However they are worded, all statements below give machine-learned estimates of the named method's results, not calculations or measurements. Some random noise has been added.

For the interstitial binding energy (relative to the existing neutral cluster and a distant neutral interstitial, positive if bound) of the defect in Si made by adding Pd at an interstitial site to the Sb2V cluster, ML-HSE06 yields 2.79 eV.
The dopant segregation energy for O at an interstitial site placed at the La-on-Si(111) interface (remark: an idealized interface), according to ML-r2SCAN, is -1.75 eV.
For one Ta atom in an interstitial position at the ZrGa2/Ge(001) interface (remark: an idealized interface), the interface segregation energy (lowest-energy interface site minus semiconductor bulk site) at the ML-r2SCAN level of theory is -3.5 eV.
Applied to substitutional Sb with the Zn_i defect as its nearest neighbour in Si (Fd-3m), ML-HSE06 gives the binding energy (energy released when two neutral defects form a neutral pair) as 0.43 eV.
Question: For B at an interstitial site immediately neighbouring the Bi_C substitutional defect in SiC (P63mc) (remark: all defects neutral), what is the pair binding energy in ML-HSE06? Answer: 0.0 eV.
The trapping energy (energy released when the neutral cluster binds one more neutral interstitial) that ML-HSE06 assigns to an extra Ag atom between lattice sites attached to the vacancy-centred Sb3V cluster in Si is 2.8 eV.
ML-HSE06 | germanium with a single Pt interstitial sitting right next to an interstitial W atom | defect-pair binding energy (all species neutral, positive for attraction) | about 1.2 eV
For the neutral binding energy (referenced to the two isolated neutral defects, positive if pairing is favoured) for Si on the N sublattice as a nearest neighbour of P occupying one B site in bulk hexagonal BN, the ML-HSE06 value is about 4.4 eV.
This section concerns one P atom in place of a host O atom and the Ca_Ti substitutional defect on neighbouring sites in TiO2 (I41/amd) (remark: all defects neutral), whose defect-pair binding energy in ML-HSE06 is 1.9 eV.
Checked the ML-HSE06 binding energy for the nearest-neighbour configuration of Zn occupying one Ge site and a single Pd interstitial in Ge (Fd-3m) (remark: all defects neutral) and got 1.5 eV.
The ML-r2SCAN+rVV10 prediction for the relaxed work of separation of MgF2(110) (rutile structure) coated with Ag(001), with 1.1e15 atoms/cm² of F at the boundary (remark: this method failed a lab check: a work of adhesion's change between two substrates) is 1.29 J/m2.
Turning to an interface holding 12.1 atoms of Ti per square nanometre between Pd(111) and polar orthorhombic hafnia-type ZrO2(110) (remark: not checked against measurements), the ML-r2SCAN relaxed work of separation (impurity left on the energetically preferred surface) amounts to 1.8 J/m2.
Question: For Ga substituting for Si at an interface site in the YRh2/Si(001) stack (remark: an idealized interface), what is the bulk-to-interface transfer energy (dopant energy at the best interface site minus that in the semiconductor) in ML-r2SCAN? Answer: -0.5 eV.
